Predictions of a model fitted to DFT for possibly hypothetical materials (not first-principles results):

CrFe2Au5 (Cm); ML-DFT-r2SCAN; spin polarisation P(EF): -32 %
CaCu2Cd3 (Cmcm); ML-DFT-r2SCAN; product of resistivity and mean free path: 14.7 ×10⁻¹⁶ Ω m²
Zn2BiSb3 (P41); ML-r²SCAN+rVV10; valence-band density-of-states effective mass: 1.38 m_0
dimercury diiodide (HgI) (I4/mmm); ML-r²SCAN+rVV10 shifted to the HSE06 gap; photovoltaic efficiency limit of a 0.5 μm film from direct optical transitions: 5.4 %
Hf3SnC2 (P63/mmc); ML-r²SCAN+rVV10; net spin moment: 0.000 μB/atom
Y2Zr6O15 (P-4); ML-r²SCAN and HSE06; optical birefringence: 0.039
Mg6Ag (Cmcm); ML-DFT-r2SCAN; minimum unscreened ħω_p over polarizations: 5.57 eV
Sr4La2BiSb9Pd4 (C2/m); ML-r²SCAN+rVV10; imaginary part of the dielectric constant due to interband transitions at 5 eV: 7.19
La8GeSe7 (Fm-3m); ML-r²SCAN+rVV10; CIELAB lightness: 54.6
BaMnO(BO3) (Pnma); ML-r²SCAN+U and HSE06; αe: 9.8 Å³ per formula unit
SmRuSi (P4/nmm); ML-DFT-r2SCAN; lattice vibrational free energy at 298 K: -14 meV per atom
LiAg2CeBr8 (P2/m); ML-r²SCAN+rVV10; volume: 28.5 A^3/atom
Gd2PtS4 (I4/mmm); ML-DFT-r2SCAN; minimum unscreened ħω_p over polarizations: 0.49 eV
NaMnVF7 (Cc); ML-r²SCAN+U+rVV10 and HSE06; frequency ω of the strongest infrared-active mode: 555 cm⁻¹
RbCrSeS (R3m); ML-DFT-r2SCAN; hole eff. mass (ab plane): 2.28 m_0
Ta4MoZn3 (I4/mmm); ML-DFT-r2SCAN; first (lowest) plasmon energy: 19.4 eV